Crystal, Space group, System, Theory, VBM depth below vacuum [eV]
(111)-oriented Mg3CuO4 surface, "P4/mmm, tetragonal", from the bulk band edges, ML-r2SCAN, 4.2